Approximate values from a learned model for real and hypothetical materials:

| Crystal | Symmetry | System | Theory | Remark | (+1/0) thermodynamic transition level above the valence band edge [eV] |
|---|---|---|---|---|---|
| dialuminium titanium pentaoxide | Cmcm | F substitutional on O (FO) | ML-HSE06 | further charges may be stable | 3.78 |
| CuMgMo2O8 | C2/c | Mo on the Mg site (MoMg) | ML-r2SCAN with HSE06 band edges | further charges may be stable | 3.11 |
| SrZn2O3 | Immm | Y substitutional on Sr (YSr) | ML-r2SCAN with HSE06 band edges | further charges may be stable | 2.99 |
| CaYCuTeSe2 | Cmcm | Ti substitutional on Y (TiY) | ML-HSE06 | further charges may be stable | 0.16 |